Estimated by a model fitted to DFT

Sm2O2S(01-11) (P-3m1) covered by RuO2(110) (P4_2/mnm) by ML-predicted r²SCAN+rVV10 (remark: this method failed a lab check: work of separation) -> work of separation W_sep 1.6 J/m^2
FeSe2(101) (Pnnm) covered by BaSnO3(100) (Pm-3m) by ML-predicted r²SCAN+rVV10 -> work of separation W_sep 0.7 J/m^2
NbIr3(111) (Pm-3m) covered by B13C2(0001) (R-3m) by ML-predicted r²SCAN+rVV10 -> work of separation W_sep 5.8 J/m^2
IrF3(10-11) (R-3c) covered by PbSe(100) (Fm-3m) by ML-predicted r²SCAN+rVV10 -> work of separation W_sep 1.6 J/m^2
NiSi2(110) (Fm-3m) covered by TiRu(100) (Pm-3m) by ML-predicted r²SCAN+rVV10 -> work of separation W_sep 4.3 J/m^2
ZrB2(11-20) (P6/mmm) covered by TaRu(101) (P4/mmm) by ML-predicted r²SCAN+rVV10 -> work of separation W_sep 4.6 J/m^2
Fm-3m Ag(111) on F-43m InP(110) by ML-predicted r²SCAN+rVV10 (remark: this method failed a lab check: work of separation) -> work of separation W_sep 1.2 J/m^2
Y5Si3(0001) (P6_3/mcm) covered by NbB2(11-20) (P6/mmm) by ML-predicted r²SCAN+rVV10 -> work of separation W_sep 2.8 J/m^2
InGaAs2(001) (P-4m2) [zincblende (100)] covered by ThOTe(001) (P4/nmm) by ML-predicted r²SCAN+rVV10 -> work of separation W_sep 0.5 J/m^2
F-43m CuI(110) on I4/m Ba2CaWO6(110) by ML-predicted r²SCAN+rVV10 -> work of separation W_sep 0.5 J/m^2
ScGe(111) (Cmcm) covered by TiB2(0001) (P6/mmm) by ML-predicted r²SCAN+rVV10 -> work of separation W_sep 3.5 J/m^2
CoSi2(110) (Fm-3m) covered by Pb(100) (Fm-3m) by ML-predicted r²SCAN+rVV10 -> work of separation W_sep 1.6 J/m^2